Estimates for ideal, clean interfaces

crystal; theory; remark; work of separation [J/m²]
Cd(0001)/W2C(101) (ζ-Fe2N type); ML-estimated r²SCAN+rVV10; this method has passed no lab check, and failed one on pairs that react; 2.2
Nb(110)/MgWO4(−111) (wolframite type); ML-estimated r²SCAN+rVV10; this method failed a lab check: a work of adhesion's change between two substrates; 2.1
hexagonal TaGe2(10-11)/orthorhombic AlGaN2(010) [wurtzite (10-10)]; ML-estimated r²SCAN+rVV10; this method failed a lab check: work of separation; 1.8
hexagonal Ru(0001)/orthorhombic V2MoO8(010); ML-estimated r²SCAN+rVV10; this method failed a lab check: work of separation; 2.3
tetragonal Pa(110)/orthorhombic TlF(100); ML-estimated r²SCAN+rVV10; this method failed a lab check: work of separation; 1.3
I-4m2 KGa3(112) on I-4 ZnIn2Te4(100); ML-estimated r²SCAN+rVV10; -; 0.9
tetragonal TaNi2(001)/cubic Yb(111); ML-estimated r²SCAN+rVV10; -; 3.3
I4/m Hf5Te4(110) on F-43m CdTe(110); ML-estimated r²SCAN+rVV10; this method failed a lab check: work of separation; 0.5
P63/mmc PtSb(10-10) on I41/a SrMoO4(001); ML-estimated r²SCAN+rVV10; this method failed a lab check: work of separation; 0.3
cubic ScB12(110)/cubic Nb3Sn(110); ML-estimated r²SCAN+rVV10; -; 5.9
cubic HfN(100)/cubic BaNbO3(100); ML-estimated r²SCAN+rVV10; -; 1.8
hexagonal Nb2AlC(0001)/cubic Cu3TaSe4(100); ML-estimated r²SCAN+rVV10; this method failed a lab check: work of separation; 2.3